## RhPb2 on a 4H-SiC(0001) substrate
ML-r2SCAN with HSE06 band edges results
remark: this method failed a lab check
electron barrier height: 1.4 eV

## GdB2 on a CdSe(000-1) substrate
ML-r2SCAN with HSE06 band edges results
remark: this method failed a lab check; 4f levels left out
electron barrier height: -0.1 eV

## La2Ni3 on an InGaAs2(001) substrate
ML-r2SCAN with HSE06 band edges results
remark: this method failed a lab check
electron barrier height: -0.4 eV

## Nb2Se3 on a Ga2AsSb(001) substrate
ML-r2SCAN with HSE06 band edges results
remark: this method failed a lab check
electron barrier height: 0.3 eV

## LaH2 on a GaN(000-1) substrate
ML-r2SCAN with HSE06 band edges results
remark: this method failed a lab check
electron barrier height: 1.0 eV

## TiIr3 on a GaSb(001) substrate
ML-r2SCAN with HSE06 band edges results
remark: this method failed a lab check
electron barrier height: 0.5 eV

## PdSb on a GaAs(110) substrate
ML-r2SCAN with HSE06 band edges results
remark: this method failed a lab check
electron barrier height: 0.8 eV

## LaOs2 on a SiGe(110) substrate
ML-r2SCAN with HSE06 band edges results
remark: this method failed a lab check
electron barrier height: 0.7 eV

## VRh on a Ge(110) substrate
ML-r2SCAN with HSE06 band edges results
remark: this method failed a lab check
electron barrier height: 0.6 eV

## Ir on a H-terminated diamond(111) substrate
ML-r2SCAN with HSE06 band edges results
remark: this method failed a lab check
electron barrier height: 4.8 eV

## Pt3Ga on a Ga2AsP(001) substrate
ML-r2SCAN with HSE06 band edges results
remark: this method failed a lab check
electron barrier height: 1.2 eV

## YAu on a c-BN(110) substrate
ML-r2SCAN with HSE06 band edges results
remark: this method failed a lab check
electron barrier height: 2.6 eV